# Neural-network predictions for materials that may not exist (not simulated directly)

Ca3Hf2O7 in I4/mmm, O(i)
functional: ML-r2SCAN with HSE06 band edges
remark: further charges may be stable
(+1/0) thermodynamic transition level above the valence band edge: 0.65 eV

YBeAsO in P-1, V(O)
functional: ML-r2SCAN with HSE06 band edges
remark: further charges may be stable
(+1/0) thermodynamic transition level above the valence band edge: 0.94 eV

orthorhombic calcium metastannate, V(O)
functional: ML-DD-RSH-CAM
remark: further charges may be stable
(+1/0) thermodynamic transition level above the valence band edge: 4.09 eV

CaHfSe3 in Pnma, Se(Ca)
functional: ML-DD-RSH-CAM
remark: further charges may be stable
(+1/0) thermodynamic transition level above the valence band edge: 0.39 eV